Machine-learning estimates, not calculations

crystal; functional; remark; result
cubic Na (100)/W (110) [Im3̄m] junction; ML-estimated r²SCAN+rVV10; -; ideal work of separation (W_sep) 1.3 J/m^2
cubic CoSi₂ (111)/trigonal Ti₂O (0001) junction; ML-estimated r²SCAN+rVV10; -; ideal work of separation (W_sep) 4.5 J/m^2
tetragonal YB₄ (100)/hexagonal TaSi₂ (0001) junction; ML-estimated r²SCAN+rVV10; -; ideal work of separation (W_sep) 2.9 J/m^2
Cmcm YGe3(001) on R-3m RbHoS2(11-20); ML-estimated r²SCAN+rVV10; this method failed a lab check: work of separation; ideal work of separation (W_sep) 0.8 J/m^2
trigonal SrMg₂As₂ (101̄1)/tetragonal ThCl₄ (101) junction; ML-estimated r²SCAN+rVV10; -; ideal work of separation (W_sep) 0.3 J/m^2
P63mc ZnO(0001)B on P63/mmc Na3P(0001); ML-estimated r²SCAN+rVV10; -; ideal work of separation (W_sep) 2 J/m^2
tetragonal V₅Si₃ (101)/cubic Na (110) junction; ML-estimated r²SCAN+rVV10; -; ideal work of separation (W_sep) 1.4 J/m^2
hexagonal Pd₂Si (0001)/monoclinic Nb₂O₅ (100) junction; ML-estimated r²SCAN+rVV10; this method failed a lab check: work of separation; ideal work of separation (W_sep) 1.1 J/m^2
C2/c CaAl4O7(100) on I41/amd GdVO4(110); ML-estimated r²SCAN+rVV10; -; ideal work of separation (W_sep) 1.3 J/m^2
film of Ga (010) on LiF (110); ML-estimated r²SCAN+rVV10; this method failed a lab check: a work of adhesion's change between two substrates; separation work 0.4 J/m^2
hexagonal MnTe (101̄2)/orthorhombic RuGa₂ (001) junction; ML-estimated r²SCAN+rVV10; -; ideal work of separation (W_sep) 1.4 J/m^2
R32 Ni3Se2(10-11) on P-6m2 NbN(10-10); ML-estimated r²SCAN+rVV10; -; ideal work of separation (W_sep) 1.1 J/m^2
cubic Pd (100)/cubic V₃Si (110) junction; ML-estimated r²SCAN+rVV10; -; ideal work of separation (W_sep) 5.1 J/m^2
cubic Ti₂C (100)/cubic ScPd₃ (100) junction; ML-estimated r²SCAN+rVV10; -; ideal work of separation (W_sep) 3.3 J/m^2
Zr(0001) on W2C(101) (ζ-Fe2N structure); ML-estimated r²SCAN+rVV10; this method has passed no lab check, and failed one on pairs that react; separation work 4.8 J/m^2
cubic TmAu (110)/hexagonal AuSn (101̄1) junction; ML-estimated r²SCAN+rVV10; -; ideal work of separation (W_sep) 2.2 J/m^2